Estimates for ideal, clean interfaces

With estimated r2SCAN+rVV10, we obtain for a film of cubic TmMg (100) on hexagonal GaN (10-10) (remark: this method failed a lab check: work of separation) a work of separation (WoS) of 2.99 J/m^2.

Calculations on a film of hexagonal Ta2GaC (0001) on cubic TiC (100) with estimated r2SCAN+rVV10 yield a work of separation (WoS) of 4.29 J/m^2.

With estimated r2SCAN+rVV10, we obtain for Fm-3m ThN(100) on F-43m InP(100) (remark: this method failed a lab check: work of separation) a work of separation (WoS) of 1.66 J/m^2.

With estimated r2SCAN+rVV10, we obtain for a film of tetragonal Ta5Si3 (211) on rhombohedral InSe (0001) (remark: this method failed a lab check: work of separation) a work of separation (WoS) of 1.11 J/m^2.

With estimated r2SCAN+rVV10, we obtain for Cu (111) in contact with Li2O (110) (antifluorite type) (remark: this method failed a lab check: a work of adhesion's change between two substrates) an interfacial cleavage energy of 1.19 J/m^2.

With estimated r2SCAN+rVV10, we obtain for I4/mmm TiGa3(101) on Fm-3m BaS(100) (remark: this method failed a lab check: work of separation) a work of separation (WoS) of 0.77 J/m^2.

Calculations on I4/mmm MoSi2(001) on I4/mmm Ba2ZnN2(101) with estimated r2SCAN+rVV10 (remark: this method failed a lab check: work of separation) yield a work of separation (WoS) of 0.67 J/m^2.

Calculations on a film of anti-ThCr2Si2-type Gd2BiO2 (001) on tetragonal ZnF2 (100) with estimated r2SCAN+rVV10 (remark: this method failed a lab check: work of separation) yield a work of separation (WoS) of 2.44 J/m^2.